ML estimates (not calculations):

compound  space group  case  method  remark  result
BiZr<sub>3</sub>Se<sub>6</sub> (bismuth zirconium selenide)  R-3  -  ML-HSE  -  estimated energy band gap 0.00 eV
CaNi<sub>3</sub>Ti<sub>4</sub>O<sub>12</sub> (calcium nickel titanium oxide)  R3  -  ML-r2SCAN+U, with HSE06's ε∞  -  ε<sub>s</sub> 33.7
Al(111) coating on K2NiF4-structured Sr<sub>2</sub>TiO<sub>4</sub>(001)  -  -  ML-r2SCAN+rVV10 with HSE06 band edges  -  n-type Schottky barrier height -0.16 eV
amorphous Zn79W13Sb8 oxide  -  -  ML-r2SCAN+rVV10  a learned potential made the glass  mass density ρ<sub>m</sub> 6.07 g/cm³
Hg<sub>18</sub>Sn<sub>9</sub>CuTi<sub>10</sub>K<sub>6</sub>  P-31m  -  ML-r²SCAN  -  shear modulus μ 17.1 GPa
Mo6W5Al  Immm  -  ML-r²SCAN  -  plasma frequency 4.21 eV
Ga2AsS  Pnnm  (010) surface  ML-r2SCAN+rVV10  -  E<sub>vac</sub> − E<sub>VBM</sub> 5.47 eV
CoAl(110) on ZrO2(111) (baddeleyite structure)  -  -  ML-r2SCAN+rVV10  this method failed a lab check  work of separation 1.32 J/m2